Learned estimates of DFT results (not first-principles results):

| Compound | Theory | Remark | Result |
|---|---|---|---|
| amorphous Sb19As10Te71 | ML-HSE06 | a learned potential made the glass | estimated band gap excluding tail states 1.12 eV |
| amorphous Y64Mg36 oxide | ML-r²SCAN | a learned potential made the glass | estimated electronic gap counting tail states 3.78 eV |
| amorphous Sb31Se69 | ML-HSE06 | a learned potential made the glass | estimated band gap excluding tail states 1.41 eV |
| amorphous As34Ga18S37Se11 | ML-r2SCAN+D3 | a learned potential made the glass | estimated band gap excluding tail states 1.68 eV |
| amorphous Si71Al24Sc5 oxynitride with 37% N | ML-HSE06 | a learned potential made the glass | estimated electronic gap counting tail states 4.29 eV |
| amorphous Ge40Se18Si7Te35 | ML-HSE06 | a learned potential made the glass | estimated band gap excluding tail states 1.48 eV |
| amorphous Si0.59Ta0.29La0.12O2.085 | ML-r²SCAN | a learned potential made the glass | estimated electronic gap counting tail states 4.03 eV |
| amorphous Si0.58Y0.29Ta0.09Ti0.04O1.9 | ML-r²SCAN | a learned potential made the glass | estimated electronic gap counting tail states 3.73 eV |
| amorphous Se69Ta31 oxide | ML-r²SCAN | a learned potential made the glass | estimated electronic gap counting tail states 3.11 eV |
| amorphous Ga7Ge33Si54Te6 | ML-r2SCAN+D3 | a learned potential made the glass | estimated band gap excluding tail states 1.55 eV |
| amorphous Si0.43Al0.41Y0.1Sc0.06OxNy (N/(N+O) = 0.23) | ML-r²SCAN | a learned potential made the glass | estimated electronic gap counting tail states 3.48 eV |
| amorphous As16Ge9Se66Si9 | ML-r2SCAN+D3 | a learned potential made the glass | estimated band gap excluding tail states 1.88 eV |
| amorphous Al70Y17Ti8Si5 oxide | ML-r²SCAN | a learned potential made the glass | estimated electronic gap counting tail states 3.41 eV |
| amorphous Al0.52Ta0.39La0.09O1.89 | ML-HSE06 | a learned potential made the glass | estimated electronic gap counting tail states 5.04 eV |
| amorphous Si27Te73 | ML-HSE06 | a learned potential made the glass | estimated band gap excluding tail states 1.71 eV |
| amorphous Ge74Te26 | ML-HSE06 | a learned potential made the glass | estimated band gap excluding tail states 1.33 eV |